{"formula": "Fm-3m Co2FeSi(100) on Fm-3m Mg2Sn(110)", "xc": "ML-r2SCAN+rVV10", "remark": "this method failed a lab check", "separation work [J m⁻²]": 2.67}